Compound, Functional, Remark, Conduction band offset ΔEc (positive if lower in the first layer) [eV]
interface of In0.1875Al0.25Ga0.5625As with In0.4375Al0.0625Ga0.5P (substrate: GaP(001)), ML-HSE06 + spin-orbit coupling, this method failed a lab check, 0.05
interface of InxGa1−xAs (x = 0.125) with Ge (substrate: In0.1875Al0.8125As0.8125Sb0.1875(001)), ML-HSE06 + spin-orbit coupling, this method failed a lab check, 0.05
In0.5625Ga0.4375As/GaAs0.5Sb0.5 on In0.9125Al0.0875As(001), ML-HSE06 + spin-orbit coupling, this method failed a lab check, 0.40
interface of InSb with InxAl1−xAs (x = 0.4375) (substrate: InP(001)), ML-HSE06 + spin-orbit coupling, this method failed a lab check, 0.20
interface of InAs1−xPx (x = 0.375) with AlxGa1−xSb (x = 0.5) (substrate: GaSb(001)), ML-HSE06 + spin-orbit coupling, this method failed a lab check, 1.14
interface of AlxGa1−xAs (x = 0.75) with AlxGa1−xP (x = 0.625) (substrate: Al0.375Ga0.625As(110)), ML-HSE06 + spin-orbit coupling, this method failed a lab check, -0.26
Si0.03125Ge0.96875/Al0.5625Ga0.4375As0.25Sb0.75 on ZnS0.4375Te0.5625(001), ML-HSE06 + spin-orbit coupling, this method failed a lab check, 0.42
interface of In0.0625Al0.5Ga0.4375As with Zn0.375Cd0.1875Mg0.4375S0.375Se0.625 (substrate: AlAs0.375P0.625(001)), ML-HSE06 + spin-orbit coupling, this method failed a lab check, -0.30
Al0.5625Ga0.4375As0.6875P0.3125/AlAs0.625Sb0.375 on Si0.75Ge0.25(001), ML-HSE06 + spin-orbit coupling, this method failed a lab check, -0.18
CdS0.8125Se0.1875/AlAs0.5Sb0.5 on GaSb(001), ML-HSE06 + spin-orbit coupling, this method failed a lab check, 0.88
interface of In0.375Al0.625P0.9375Sb0.0625 with Si1−xGex (x = 0.03125) (substrate: ZnTe(001)), ML-HSE06 + spin-orbit coupling, this method failed a lab check, -0.70
interface of InxAl1−xN (x = 0.3125) with AlxGa1−xN (x = 0.1875) (substrate: GaN(10−10)), ML-HSE06 + spin-orbit coupling, this method failed a lab check, 0.37